Q: What does ML-r2SCAN+rVV10 give for P6₃/mmc Tc(0001)/P6₃/mmc Ru(101̄1), coincidence cell 4 (remark: this method failed a lab check)?
A: The interface separation energy is 6.09 J/m².

Task: estimate the ML-r2SCAN+rVV10 result for amorphous 73SiO₂·27ZnO (remark: a learned potential made the glass).
Answer: volumetric mass density 2.79 g/cm³

Task: estimate the ML-r2SCAN meta-GGA result for the Y-Sc-Ag compound Y₆ScAg₅ [I4/m, tetragonal].
Answer: modulus of rigidity 26.4 GPa

Q: What does ML-r2SCAN meta-GGA give for Pr3CuAl3Si2 [P-62m]?
A: The r2SCAN plasma frequency is 2.97 eV.

Task: estimate the ML-r2SCAN with HSE06's shift result for amorphous Mg nitride (remark: a learned potential made the glass; this method failed a lab check).
Answer: estimated E_g (Tauc) 2.44 eV

Task: estimate the ML-r2SCAN+rVV10 result for glassy Si₀.₈₈Ca₀.₁₂OxNy (N/(N+O) = 0.15) (remark: a learned potential made the glass).
Answer: Young's modulus 85 GPa

Task: estimate the ML-r2SCAN+rVV10 with HSE06 band edges result for In(101) deposited on LaOCl(001).
Answer: E_c − E_F at the interface 1.45 eV

Task: estimate the ML-r2SCAN meta-GGA result for SrPr₂S₂F₄ [I4/mmm, tetragonal].
Answer: modulus of rigidity 50 GPa